ML estimates for real and hypothetical materials (not calculations).

At the ML-DFT (r2SCAN) level, CuGe3 (Cmce) shows a mean interband ε2 from 800 to 2500 nm of 46.
According to ML-DFT (r2SCAN), Sc2ZrRh3 (Cmmm, orthorhombic) has a mean interband ε2 from 800 to 2500 nm of 24.
According to ML-DFT (r2SCAN), LaRhIrCu2 (I-4m2, tetragonal) has a mean interband ε2 from 800 to 2500 nm of 38.
According to ML-DFT (r2SCAN), Zr4AlGe (P-31m, trigonal) has a mean interband ε2 from 800 to 2500 nm of 33.
According to ML-DFT (r2SCAN), Ba3Pt2Mg4 (C2/m, monoclinic) has a mean interband ε2 from 800 to 2500 nm of 34.
According to ML-DFT (r2SCAN), SrCu2ScS4 (I-42m, tetragonal) has a mean interband ε2 from 800 to 2500 nm of 2.
According to ML-DFT (r2SCAN), ZnPd2Pt (P-31m) has a mean interband ε2 from 800 to 2500 nm of 42.
According to ML-DFT (r2SCAN), Ag16PdPt7Au8 (R3m, rhombohedral) has a mean interband ε2 from 800 to 2500 nm of 27.
According to ML-r2SCAN+rVV10, Ba2CrS3 (Pnma, orthorhombic) has a mean interband ε2 from 800 to 2500 nm of 2.
At the ML-DFT (r2SCAN) level, Mg2Ga9Cu3Ag2 (P63/mmc, hexagonal) shows a mean interband ε2 from 800 to 2500 nm of 82.
According to ML-DFT (r2SCAN), La5Si3C (P63/mcm) has a mean interband ε2 from 800 to 2500 nm of 21.
At the ML-DFT (r2SCAN) level, Ru2Ti5 (P4/mbm, tetragonal) shows a mean interband ε2 from 800 to 2500 nm of 38.
According to ML-DFT (r2SCAN), La7Pt2Te2 (Imm2, orthorhombic) has a mean interband ε2 from 800 to 2500 nm of 37.
At the ML-DFT (r2SCAN) level, Ba3Al3Zn5Sn3Pd2Au11 (P4/nmm, tetragonal) shows a mean interband ε2 from 800 to 2500 nm of 42.
At the ML-DFT (r2SCAN) level, MgRuAl (Cmcm, orthorhombic) shows a mean interband ε2 from 800 to 2500 nm of 18.
According to ML-DFT (r2SCAN), Y2Cu4Ge3As (P4mm, tetragonal) has a mean interband ε2 from 800 to 2500 nm of 30.
At the ML-DFT (r2SCAN) level, LaRh6P4 (P-6m2, hexagonal) shows a mean interband ε2 from 800 to 2500 nm of 24.
According to ML-DFT (r2SCAN), VRh2Al3 (P4/mmm, tetragonal) has a mean interband ε2 from 800 to 2500 nm of 31.
At the ML-DFT (r2SCAN) level, Hf6In5Ti (R-3, rhombohedral) shows a mean interband ε2 from 800 to 2500 nm of 36.
According to ML-DFT (r2SCAN), GaNbRuCo (F-43m, cubic) has a mean interband ε2 from 800 to 2500 nm of 21.
According to ML-DFT (r2SCAN), ordered Hf0.5Zr0.5Cr2 (F-43m, cubic) has a mean interband ε2 from 800 to 2500 nm of 46.
At the ML-DFT (r2SCAN) level, Os2Zr2Ag (I4/mmm, tetragonal) shows a mean interband ε2 from 800 to 2500 nm of 23.
At the ML-DFT (r2SCAN) level, Y2Zn6Bi3 (P-62m, hexagonal) shows a mean interband ε2 from 800 to 2500 nm of 29.
According to ML-r2SCAN+rVV10, ordered Ba0.5Sr0.5ZnSb2 (I4mm, tetragonal) has a mean interband ε2 from 800 to 2500 nm of 8.
At the ML-DFT (r2SCAN) level, Sc4AlPt2Zn (R-3m, rhombohedral) shows a mean interband ε2 from 800 to 2500 nm of 27.
At the ML-DFT (r2SCAN) level, Pd3ZnAu12 (P4/mmm, tetragonal) shows a mean interband ε2 from 800 to 2500 nm of 15.
At the ML-DFT (r2SCAN) level, Pd15Ni4In (P4/mmm) shows a mean interband ε2 from 800 to 2500 nm of 51.
According to ML-DFT (r2SCAN), Y4Ga12Ni6Sn3Au4 (Pmn21, orthorhombic) has a mean interband ε2 from 800 to 2500 nm of 38.
According to ML-DFT (r2SCAN), Ca2Au3In4 (Pnma, orthorhombic) has a mean interband ε2 from 800 to 2500 nm of 46.
At the ML-DFT (r2SCAN) level, Hf18ZrCoPd3Rh18 (Cmmm, orthorhombic) shows a mean interband ε2 from 800 to 2500 nm of 37.
At the ML-DFT (r2SCAN) level, V12PdPt3 (Pmmm, orthorhombic) shows a mean interband ε2 from 800 to 2500 nm of 66.
At the ML-DFT (r2SCAN) level, Ca4Ir7Sb6 (Im-3m, cubic) shows a mean interband ε2 from 800 to 2500 nm of 21.